Machine-learning estimates, not calculations

With ML-r2SCAN+rVV10, we obtain for BaHI(001) covered by Re(0001) (remark: this method failed a lab check: work of separation) a work of separation of 0.64 J/m².

With ML-r2SCAN+rVV10, we obtain for Y2BiO2(101) covered by W2C(101) a work of separation of 2.65 J/m².

Calculations on TaNi3(001) covered by PtSn2(110) with ML-r2SCAN+rVV10 yield a work of separation of 2.74 J/m².

With ML-r2SCAN+rVV10, we obtain for BiSe2(10-1) covered by Hf2Si(101) (remark: this method failed a lab check: work of separation) a work of separation of 2.87 J/m².

With ML-r2SCAN+rVV10, we obtain for NbSi2(0001) covered by V(110) a work of separation of 5.35 J/m².

Calculations on Fm-3m TbAs(100) on I4/mcm Zr2Si(001) with ML-r2SCAN+rVV10 yield a work of separation of 2.56 J/m².

With ML-r2SCAN+rVV10, we obtain for NbRuSb(100) covered by KF(100) a work of separation of 0.5 J/m².

With ML-r2SCAN+rVV10, we obtain for W2C(101) covered by NbAu2(10-10) a work of separation of 5.5 J/m².

Calculations on AuZn(110) covered by NiSi2(111) with ML-r2SCAN+rVV10 yield a work of separation of 2.04 J/m².

With ML-r2SCAN+rVV10, we obtain for CuZn(110) on N-ended TaN(11−21) (ε-TaN structure) (remark: this method has passed no lab check, and failed one on pairs that react) a work of separation of 2.12 J/m².

Calculations on hexagonal CdSe(0001)A covered by CuAu(101) with ML-r2SCAN+rVV10 (remark: this method failed a lab check: work of separation) yield a work of separation of 0.91 J/m².

With ML-r2SCAN+rVV10, we obtain for CaHBr(001) covered by CoSi(100) (remark: this method failed a lab check: work of separation) a work of separation of 0.26 J/m².

With ML-r2SCAN+rVV10, we obtain for Ni3Sn4(20-1) covered by HfTe5(010) a work of separation of 0.79 J/m².

Calculations on I-4 BPO4(100) on C2/m Sc2Si2O7(010) with ML-r2SCAN+rVV10 yield a work of separation of 0.68 J/m².

Calculations on I4/mcm Nb5Ge3(211) on R-3m NaInS2(10-11) with ML-r2SCAN+rVV10 (remark: this method failed a lab check: work of separation) yield a work of separation of 1.09 J/m².

With ML-r2SCAN+rVV10, we obtain for R-3m KDyS2(0001) on Fm-3m LiBr(110) a work of separation of 0.28 J/m².

Calculations on As(0001) covered by Re(0001) with ML-r2SCAN+rVV10 yield a work of separation of 2.03 J/m².

With ML-r2SCAN+rVV10, we obtain for P4/mbm V3B2(100) on Pnma Ni2Si(001) a work of separation of 5.1 J/m².

With ML-r2SCAN+rVV10, we obtain for LaMg2(111) covered by Cu(110) a work of separation of 2.59 J/m².

With ML-r2SCAN+rVV10, we obtain for Ta2B(001) covered by Ni3S2(01-12) a work of separation of 3.95 J/m².

Calculations on PbCl2(001) covered by YCu5(0001) with ML-r2SCAN+rVV10 (remark: this method failed a lab check: work of separation) yield a work of separation of 1.06 J/m².

With ML-r2SCAN+rVV10, we obtain for Fe3C(010) covered by LaZn(110) a work of separation of 2.78 J/m².

Calculations on MgS(100) covered by CsPbCl3(100) with ML-r2SCAN+rVV10 yield a work of separation of 0.4 J/m².

Calculations on Na3Sb(10-10) covered by Nb5N6(0001) with ML-r2SCAN+rVV10 (remark: this method failed a lab check: work of separation) yield a work of separation of 1.92 J/m².

With ML-r2SCAN+rVV10, we obtain for cubic TaN(100) covered by Sc3InN(100) a work of separation of 3.98 J/m².

With ML-r2SCAN+rVV10, we obtain for P4/mmm MnAl(001) on I41/amd Sn(101) a work of separation of 2.46 J/m².

With ML-r2SCAN+rVV10, we obtain for NiSb2(010) covered by Hf2Ge(211) a work of separation of 2.09 J/m².

With ML-r2SCAN+rVV10, we obtain for Cmc21 Bi2GeO5(100) on P-4m2 Si3Ge(112) [diamond structure (110)] a work of separation of 2.25 J/m².

Calculations on LaRh(010) covered by PtTe2(0001) with ML-r2SCAN+rVV10 yield a work of separation of 1.3 J/m².

With ML-r2SCAN+rVV10, we obtain for FePd(101) covered by Ru7B3(10-10) a work of separation of 4.03 J/m².

With ML-r2SCAN+rVV10, we obtain for Mg2Si(110) covered by Pd4Se(110) (remark: this method failed a lab check: work of separation) a work of separation of 3.41 J/m².

With ML-r2SCAN+rVV10, we obtain for CaCN2(01-12) covered by Cd(0001) (remark: this method failed a lab check: work of separation) a work of separation of 0.45 J/m².